Surrogate-model predictions

ZrHfO₄ (Pc), Ge_Hf–Nᵢ center, long-range-ordered alloy by estimated HSE06 hybrid DFT -> binding energy of the complex ((Ge_Hf-Nᵢ)⁺ from Ge_Hf⁰ + Nᵢ⁺, energy released on pairing) 0.9 eV
Si-I, Cr_Si–Feᵢ center by ML-estimated HSE06 hybrid DFT -> binding energy of the complex ((Cr_Si-Feᵢ)²⁺ from Cr_Si⁺ + Feᵢ⁺, energy released on pairing) 0.21 eV
4H-SiC, pair made of a C-on-Si antisite defect and vanadium at an interstitial site by ML-HSE06 hybrid DFT -> binding energy of the complex ((C_Si-vanadiumᵢ)⁻ from C_Si⁰ + vanadiumᵢ⁻, energy released on pairing) 1.8 eV
wurtzite BeO (P6₃mc), In_Be–Cuᵢ center by ML-estimated HSE06 hybrid DFT -> binding energy of the complex ((In_Be-Cuᵢ)⁰ from In_Be⁻ + Cuᵢ⁺, energy released on pairing) 2.16 eV
ZB GaAs, Li_Ga–Clᵢ center by ML-estimated HSE06 hybrid DFT -> binding energy of the complex (neutral defects, energy released on pairing) 1.91 eV
monoclinic ZrO₂, B_Zr–Naᵢ center by ML-estimated HSE06 hybrid DFT -> binding energy of the complex (neutral defects, energy released on pairing) 5.35 eV
hexagonal BN, Zn on B's site next to interstitial Cu by ML-predicted HSE06 hybrid DFT -> binding energy of the complex ((Zn_B-Cuᵢ)⁰ from Zn_B⁻ + Cuᵢ⁺, energy released on pairing) 1.9 eV
beta-Ga₂O₃ (C2/m), K_Ga–Hᵢ center by ML-predicted HSE06 hybrid DFT -> binding energy of the complex ((K_Ga-Hᵢ)²⁺ from K_Ga⁺ + Hᵢ⁺, energy released on pairing) 0.5 eV
diamond-cubic Ge (Fd-3m), P on Ge's site next to interstitial K by ML-estimated HSE06 hybrid DFT -> binding energy of the complex (n-type limit, EF = Ec, energy released on pairing) 0.13 eV
zincblende SiGe (F-43m), Bi_Si–Sn_Ge center, long-range-ordered alloy by ML-predicted HSE06 hybrid DFT -> binding energy of the complex ((Bi_Si-Sn_Ge)⁺ from Bi_Si⁺ + Sn_Ge⁰, energy released on pairing) 0.04 eV
zincite (ZnO), Fᵢ–Znᵢ center by ML-HSE06 hybrid DFT -> binding energy of the complex (neutral defects, energy released on pairing) 3.38 eV
wurtzite GaN (P63mc), B on Ga's site next to Se on N's site by surrogate HSE06 hybrid DFT -> binding energy of the complex (p-type limit, EF = Ev, energy released on pairing) 0.79 eV
β-Si₃N₄, Li_Si–Zr_Si center by surrogate HSE06 hybrid DFT -> binding energy of the complex (EF = Ev + Eg/2, energy released on pairing) 0.44 eV
monoclinic HfO2 (P21/c), Al on Hf's site next to As on O's site by ML-predicted HSE06 hybrid DFT -> binding energy of the complex (n-type limit, EF = Ec, energy released on pairing) 0.72 eV
zinc-blende GaSb (F-43m), B on Ga's site next to P on Ga's site by surrogate HSE06 hybrid DFT -> binding energy of the complex (EF = Ev + Eg/2, energy released on pairing) -0.01 eV
wurtzite AlN, Fe_Al–Ti_Al center by ML-estimated HSE06 hybrid DFT -> binding energy of the complex (n-type limit, EF = Ec, energy released on pairing) -0.17 eV
sinoite (Si₂N₂O), O_N–Nᵢ center by ML-predicted HSE06 hybrid DFT -> binding energy of the complex (neutral defects, energy released on pairing) 4.31 eV
alpha-quartz SiO₂, V_O–Hᵢ center by ML-estimated HSE06 hybrid DFT -> binding energy of the complex (neutral defects, energy released on pairing) 1.08 eV
α-quartz GeO2 (P3121), Cd on Ge's site next to Sc on Ge's site by estimated HSE06 hybrid DFT -> binding energy of the complex (EF = Ev + Eg/2, energy released on pairing) -0.19 eV
α-Al2O3 (R-3c), Cu on Al's site next to Re on Al's site by estimated HSE06 hybrid DFT -> binding energy of the complex (neutral defects, energy released on pairing) 4.57 eV
rutile TiO₂ (P4₂/mnm), Crᵢ–Nᵢ center by ML-estimated HSE06 hybrid DFT -> binding energy of the complex ((Crᵢ-Nᵢ)⁵⁺ from Crᵢ³⁺ + Nᵢ²⁺, energy released on pairing) -0.03 eV
CuAu-I ordered InGaAs2 (P-4m2), P on Ga's site next to P on Ga's site, an ordered alloy by ML-HSE06 hybrid DFT -> binding energy of the complex (neutral defects, energy released on pairing) 0.38 eV
bixbyite In₂O₃, Be_In–Ti_In center by ML-predicted HSE06 hybrid DFT -> binding energy of the complex (n-type limit, EF = Ec, energy released on pairing) 0.48 eV
cubic GaP, As_P–Nᵢ center by estimated HSE06 hybrid DFT -> binding energy of the complex (neutral defects, energy released on pairing) 0.12 eV
HfSiO4 (I41/amd), B on Si's site next to Zn on Si's site by surrogate HSE06 hybrid DFT -> binding energy of the complex ((B_Si-Zn_Si)⁺ from B_Si⁺ + Zn_Si⁰, energy released on pairing) 1.07 eV
zinc-blende CdTe (F-43m), Ta on Cd's site next to interstitial N by ML-estimated HSE06 hybrid DFT -> binding energy of the complex ((Ta_Cd-Nᵢ)⁰ from Ta_Cd⁺ + Nᵢ⁻, energy released on pairing) 0.77 eV
A-La₂O₃, Ta_La–Clᵢ center by ML-HSE06 hybrid DFT -> binding energy of the complex (neutral defects, energy released on pairing) 2.59 eV
rutile SnO₂, C_O–Na_Sn center by surrogate HSE06 hybrid DFT -> binding energy of the complex ((C_O-Na_Sn)⁻ from C_O²⁺ + Na_Sn³⁻, energy released on pairing) 3.55 eV
2H-MoS₂, Br_S–Hᵢ center by surrogate HSE06 hybrid DFT -> binding energy of the complex (EF = Ev + Eg/2, energy released on pairing) 0.01 eV
C (Fd-3m), P_C–Feᵢ center by ML-predicted HSE06 hybrid DFT -> binding energy of the complex ((P_C-Feᵢ)²⁺ from P_C⁺ + Feᵢ⁺, energy released on pairing) -1.23 eV
ZnGaInO₄ (P2/m), S_O–Zn_In center, long-range-ordered alloy by ML-estimated HSE06 hybrid DFT -> binding energy of the complex (neutral defects, energy released on pairing) 1.11 eV
2H-WS2 (P63/mmc), Cl on S's site next to Ga on W's site by ML-predicted HSE06 hybrid DFT -> binding energy of the complex ((Cl_S-Ga_W)⁰ from Cl_S⁺ + Ga_W⁻, energy released on pairing) 1.09 eV